Formula; Theory; Interface energy per unit area [J/m²]
PtGe2/GaN (0001) metal-semiconductor junction; ML-r2SCAN meta-GGA; 1.37
YS on GaAs(001); ML-r2SCAN meta-GGA; 0.19
RhSi/4H-SiC (0001) metal-semiconductor junction; ML-r2SCAN meta-GGA; 1.74
LaSe on AlN(0001); ML-r2SCAN meta-GGA; 1.73
Fe3Si/Si (110) metal-semiconductor junction, with segregated Ti; ML-r2SCAN meta-GGA; 1.32
ReO3/SiGe (001) metal-semiconductor junction; ML-r2SCAN meta-GGA; -2.23
HfIr3/CdSe (000-1) metal-semiconductor junction; ML-r2SCAN meta-GGA; 0.74
Sc3FeC4/Si (001) metal-semiconductor junction; ML-r2SCAN meta-GGA; 0.39
ZrZn on ZnO(0001); ML-r2SCAN meta-GGA; -2.54
FeGe on AlAs(001); ML-r2SCAN meta-GGA; 1.67
Rh2Si/CdS (10-10) metal-semiconductor junction; ML-r2SCAN meta-GGA; 1.24
Ti2Ga/β-Ga2O3 (001) metal-semiconductor junction; ML-r2SCAN meta-GGA; -1.09